Read every value below as a machine-learned estimate of what the stated method would give, not as a calculation or measurement. Some random noise has been added.

The relaxed work of separation for the tin(100)/V-terminated SrVO₃(001) interface after the addition of Cl at an areal density of 4.1 nm^-2 (remark: not checked against measurements), according to ML-r2SCAN, is 0.12 J/m^2.
We consider a vacancy on the In sublattice next to Y at the In position (VIn–YIn) in bixbyite In₂O₃, for which the ML-HSE06 binding energy (positive if they attract) (between neutral defects) is -0.1 eV.
For reference, the ML-r2SCAN bulk-to-interface transfer energy (dopant energy at the best interface site minus that in the semiconductor) for a single Bi atom replacing Si at the buried interface of titanium-covered silicon(001) (remark: an idealized interface) is -1.0 eV.
This section concerns the complex formed by Zn substituting for Ge and Sc in an interstitial position in zinc blende Si0.5Ge0.5 (F-43m, cubic, ordered alloy), whose binding energy of the complex (positive if bound) for neutral defects in ML-HSE06 is 2.5 eV.
For a vacancy with four Sn on neighbouring lattice sites in diamond cubic Si (Fd-3m, no. 227) with the Mo_i defect attached, the ML-HSE06 capture energy (drop in energy on adding one neutral interstitial to the neutral cluster) is 1.8 eV.
[ML-HSE06] The E_b for neutral pair from neutral constituents (positive means attraction) for a substitutional As atom complexed with a substitutional In atom (As_{Ge}–In_{Ge}) in Ge is 1.66 eV.
For P replacing Si paired with a S interstitial defect in zinc-blende SiGe (ordered alloy structure), ML-HSE06 gives the binding energy (positive if they attract) (between neutral defects) as 0.8 eV.
Modelling the silver-vacancy pair (Ag_Al–V_O) in corundum (aluminum(III) oxide) with ML-HSE06, one finds that the complex binding energy for neutral pair from neutral constituents (> 0 is attractive) is about 7.3 eV.
The entry for α-cristobalite-structured silica(101) coated with palladium(111), with Zr at 0.75 monolayer coverage at the boundary (remark: not checked against measurements) records the ML-r2SCAN relaxed separation energy per unit area as 1.3 J/m^2.
With ML-HSE06, the pair binding energy (neutral defects, positive = bound) for a substitutional In dopant complexed with an Ag interstitial in silicon-I is 1.69 eV.
Result for the palladium-nitrogen pair (Pd<sub>i</sub>–N<sub>O</sub>) in cubic scandium sesquioxide, ML-HSE06 level, pair binding energy for neutral pair from neutral constituents (> 0 is attractive): 4.0 eV.
The ML-r2SCAN value of the relaxed film-substrate work of separation for the zinc(0001)/ditungsten carbide (101) boundary decorated with 5.9e14 H atoms per square centimetre (remark: not checked against measurements) is about 1.3 J/m^2.
Evaluating the E_b (positive if bound) for neutral defects for the Br_Te-As_Cd associate in zinc-blende CdTe (F-43m) with ML-HSE06 gives about 0.68 eV.
In the case of an extra H atom between lattice sites at the interface that germanium(111) forms with MoAl₅ (remark: an idealized interface), the energy of segregation (dopant at the optimal interface site minus dopant in the semiconductor) from ML-r2SCAN is -1.1 eV.
